Learned estimates of DFT results for known or invented materials

When amorphous Si71Sc25Ti4 oxynitride with 28% N is calculated with ML-r2SCAN (remark: a learned potential made the glass), the estimated band gap E$_g$ including band-tail states is 2.7 eV.